Machine-learning estimates, not calculations

Formula	Functional	Work of separation [J/m²]
Pm-3m SmRh(100)/Fm-3m Rh(100) interface	estimated r2SCAN+rVV10	4.6
P42/ncm AuI(001)/Fm-3m MgO(100) interface	estimated r2SCAN+rVV10	0.3